These calculated values have been blurred a little, so none is exact

At the approximate DFT-HSE06 level, a vacancy on the oxygen sublattice complexed with carbon incorporated on the oxygen sublattice in alpha-Al2O3 shows an association energy (neutral defects, isolated defects minus complex) of 1.58 eV.
At the approximate DFT-HSE06 level, a hydrogen interstitial defect complexed with aluminum incorporated on the zirconium sublattice in ordered Hf0.5Zr0.5O2 in Pc, No. 7 (an ordered alloy) shows an association energy (neutral defects, isolated defects minus complex) of 5.29 eV.
At the approximate DFT-HSE06 level, a hydrogen interstitial defect complexed with a vacancy on the lanthanum sublattice in rhombohedral perovskite LaAlO3 (remark: the host may rearrange around v_La–H_i(0)) shows an association energy (neutral defects, isolated defects minus complex) of 6.78 eV.
According to approximate DFT-HSE06, a vacancy on the molybdenum sublattice complexed with a vacancy on the molybdenum sublattice in molybdenite (MoS2) in P6_3/mmc, No. 194 (remark: v_Mo–v_Mo can rearrange into a lower defect) has an association energy (neutral defects, isolated defects minus complex) of 2.89 eV.
According to approximate DFT-HSE06, molybdenum incorporated on the indium sublattice complexed with gallium incorporated on the indium sublattice in bixbyite In2O3 has an association energy (Fermi energy at the conduction band edge, isolated defects minus complex) of 0.21 eV.
According to approximate DFT-HSE06, a hydrogen interstitial defect complexed with boron incorporated on the silicon sublattice in beta-Si3N4 has an association energy (neutral defects, isolated defects minus complex) of 4.52 eV.
At the approximate DFT-HSE06 level, magnesium incorporated on the silicon sublattice complexed with fluorine incorporated on the oxygen sublattice in alpha-quartz SiO2 in P3_221, No. 154 (remark: the host may rearrange around F_O(0); the host may rearrange around Mg_Si(0)) shows an association energy (neutral defects, isolated defects minus complex) of 6.53 eV.
According to approximate DFT-HSE06, S on N's site next to S on N's site in wurtzite AlN in P63mc has an association energy (S_N[0] + S_N[+] -> (S_N-S_N)[+], isolated defects minus complex) of -0.03 eV.